# Machine-learning estimates for materials that may not exist (not first-principles results)

[ML-DFT-HSE06] BeZn2GeP2Se2 [P-4m2]: electronic dielectric constant = 7.57
[ML-DFT-HSE06] Tl2SnS3 [P-1]: electronic dielectric constant = 6.78
[ML-DFT-HSE06] Tl3Sc5O12 [P1, #1]: electronic dielectric constant = 4.64
[ML-DFT-HSE06] FeS (ferrous sulfide) [Fmmm, #69]: electronic dielectric constant = 7.67